Compound; Theory; Remark; Work of interfacial separation [J/m²]
Im3̄m Cr(100)/F4̄3m AlAs(100); ML-r2SCAN+rVV10; this method failed a lab check; 2.18